Values estimated by a neural network for real and hypothetical materials (not calculations)

interface between a-Si0.9Sc0.1O1.95 and GaN by ML-r2SCAN with hybrid band edges (remark: a learned potential made the glass; this method failed a lab check) → conduction band offset ΔEc (positive if lower in GaN) 4.01 eV
P63/mmc NbSe2(0001) deposited on Imma YB7(001) by ML-r2SCAN+rVV10 (remark: this method failed a lab check) → interfacial work of separation 1.73 J m-2
film of P-6m2 GaSe(0001) on Pm-3m SrTiO3(100), coincidence cell 2 by ML-r2SCAN+rVV10 with HSE06 band edges → valence band offset ΔEv (positive if lower in SrTiO3) 1.44 eV
a-SiO2–Ta2O5 (70.1 mol% SiO2, 29.9 mol% Ta2O5) by ML-r²SCAN (remark: a learned potential made the glass) → static dielectric constant ε0 8.4